Estimates for ideal, clean interfaces

According to ML-r2SCAN+rVV10, C49 ZrSi2(001) grown on cubic MgSe(100) (remark: this method failed a lab check: work of separation) has a work of separation W_sep of 0.8 J m-2.

At the ML-r2SCAN+rVV10 level, monoclinic Pt6Si5(001) grown on trigonal Nd2O2S(0001) (remark: this method failed a lab check: work of separation) shows a work of separation W_sep of 1.5 J m-2.

According to ML-r2SCAN+rVV10, Fm-3m Ir2P(110) on Pnma Sb2S3(101) (remark: this method failed a lab check: work of separation) has a work of separation W_sep of 1.4 J m-2.

At the ML-r2SCAN+rVV10 level, orthorhombic Ag3Sn(100) grown on α-Ti2Se(010) shows a work of separation W_sep of 2 J m-2.

At the ML-r2SCAN+rVV10 level, orthorhombic GdScO3(100) grown on cubic Rb2Se(110) shows a work of separation W_sep of 0.9 J m-2.

At the ML-r2SCAN+rVV10 level, cubic BAs(110) grown on B1 KF(100) shows a work of separation W_sep of 0.3 J m-2.

According to ML-r2SCAN+rVV10, Pnma NiGe(001) on F-43m BN(100) (remark: this method failed a lab check: work of separation) has a work of separation W_sep of 2.2 J m-2.

At the ML-r2SCAN+rVV10 level, cubic TiIr3(100) grown on B2 TmTl(111) shows a work of separation W_sep of 3.6 J m-2.

At the ML-r2SCAN+rVV10 level, Zr-terminated SrZrO3(010) (orthorhombic perovskite structure) with a Pb(001) overlayer (remark: this method failed a lab check: a work of adhesion's change between two substrates) shows a work of separation W_sep of 0.6 J m-2.

At the ML-r2SCAN+rVV10 level, Pm-3m Ba3SnO(110) on I4/mmm Ba4Sb2O(001) (remark: this method failed a lab check: work of separation) shows a work of separation W_sep of 0.6 J m-2.

At the ML-r2SCAN+rVV10 level, P63/mmc Cd(0001) on P63/mmc Pt2B(10-10) shows a work of separation W_sep of 2.1 J m-2.

At the ML-r2SCAN+rVV10 level, tetragonal CaO2(001) grown on rhombohedral AgScO2(0001) shows a work of separation W_sep of 0.9 J m-2.

According to ML-r2SCAN+rVV10, D03 LaMg3(100) grown on A15 W(111) has a work of separation W_sep of 3.4 J m-2.

According to ML-r2SCAN+rVV10, cubic Cs2PtCl6(110) grown on orthorhombic BaI2(101) has a work of separation W_sep of 0.2 J m-2.

According to ML-r2SCAN+rVV10, hexagonal La10Si8O3(10-10) grown on cubic ScPt3(111) has a work of separation W_sep of 3.1 J m-2.

According to ML-r2SCAN+rVV10, P4/mmm MnPd(001) on I4/mcm Ta2B(001) has a work of separation W_sep of 4.6 J m-2.